Surrogate-model predictions

We ran estimated DFT-HSE06 on the beryllium-hydrogen pair (Be_Ti–H_i) in tetragonal strontium titanium trioxide (space group I4/mcm) and found that its binding energy E_b for (Be_Ti-H_i)^{1-} formed from Be_Ti^{2-} + H_i^{1+} (isolated defects minus complex) is 0.5 eV.
When the carbon-sulfur pair (C_Hf–S_O) in monoclinic hafnium(IV) oxide (space group P21/c) is calculated with estimated DFT-HSE06, the binding energy E_b for E_F at the CBM (isolated defects minus complex) is 2.11 eV.
We ran estimated DFT-HSE06 on the magnesium-beryllium pair (Mg_Si–Be_i) in α-quartz silicon(IV) oxide and found that its binding energy E_b for neutral pair from neutral constituents (isolated defects minus complex) is 8.78 eV.
We ran ML-DFT-HSE06 on the molybdenum-yttrium pair (Mo_Hf–Y_Hf) in zircon-type hafnium(IV) silicate and found that its binding energy E_b for E_F at the CBM (isolated defects minus complex) is -0.95 eV.